compound, symmetry, case, functional, remark, result
Pd(001)–TaN-terminated Ta2N(11−21) (ε-Fe2N type) interface, -, -, ML-r2SCAN+rVV10, this method failed a lab check, ideal work of separation 4.62 J/m²
CaCuAl2, #63, "neutral aluminum-site vacancy (V_Al), Al-rich growth conditions", ML-r²SCAN, -, ΔEf 2.02 eV
Cs3ScCe2P6, #12, -, ML-r2SCAN+rVV10, -, formation energy from the elements -1.04 eV/atom
Zr2Si/AlN(10-10) Schottky contact, -, -, ML-r²SCAN, -, interfacial energy 1.99 J/m²